A fitted model's guesses (not calculations):

ML-r²SCAN+rVV10 with HSE06 band edges run on orthorhombic RuGa₂(010) deposited on spinel ZnCr₂O₄(111) finished: VBO (film − the substrate) = 2.34 eV
ML-r²SCAN on a learned potential's paths run on ZnTiO₃ (space group R-3, rhombohedral), O vacancy diffusion, ion charge: -2, path: the easiest finished: migration energy ΔE_m = 0.77 eV
ML-r2SCAN run on Br dissolved in Rh at 800 K finished: GB segregation free energy = -1.36 eV
an ML model of a learned potential run on Si-Ta-O-N glass (cation ratio Si:Ta = 61:39, N/(N+O) = 0.22) finished: mass density = 4.45 g/cm^3